Surrogate-model predictions

- 4H-SiC, I_C-Cl_i complex: estimated hybrid DFT (HSE06) binding energy (positive if they attract) (I_C(+3) + Cl_i(+1) → I_C–Cl_i(+4)) -1.28 eV
- anatase TiO2 (I41/amd), interstitial Be next to interstitial Fe: ML-estimated hybrid DFT (HSE06) binding energy (positive if they attract) (Be_i(+2) + Fe_i(+1) + 2 e⁻ → Be_i–Fe_i(+1)) -0.15 eV